Machine-learning estimates, not calculations

hexagonal Ti2GaC (0001) on a hexagonal Ta5N6 (0001) substrate by ML-estimated r²SCAN+rVV10 → work of interfacial separation 2.71 J m-2
hexagonal TiB2 (10-11) on a t-HfO2 (100) substrate by ML-estimated r²SCAN+rVV10 (remark: this method failed a lab check: work of separation) → work of interfacial separation 1.72 J m-2